# Estimates from a network trained on simulations

## Fe5O6(BO3) (Cmc21), (110) surface
an ML model of the study of adsorption in HSE06 (starting from r2SCAN's structures) results
OH adsorption energy (HSE06): 1.27 eV

## β-(Al0.25Ga0.75)2O3/β-(Al0.625Ga0.375)2O3 on β-AlIn0.5Ga0.5O3(001)
an ML model of a dielectric-dependent hybrid+SOC results
remark: this method failed a lab check
band offset CBM(second layer) − CBM(first layer): 0.70 eV

## Au(001)/LiF(110)
ML-r2SCAN+rVV10 with HSE06 band edges results
φBn: 6.49 eV

## orthorhombic ScHf3Si4 (Pmm2), (001) surface
ML-RPBE results
N adsorption energy (RPBE): -1.13 eV

## monoclinic S4H4N4O (C2/c)
ML-r2SCAN+rVV10 results
electron band mass: 2.61 m_e

## Rb4BaCaCu2Cl12 (P4mm)
ML-r2SCAN+rVV10 results
ΔEf: -2.06 eV atom⁻¹

## tetragonal Zn3BeAl8O16 (I-42d), (112) surface, from the bulk band edges
ML-DFT (r2SCAN) results
IP: 6.78 eV

## ScGa6 (P4/nbm)
ML-DFT (r2SCAN) results
ωp: 4.52 eV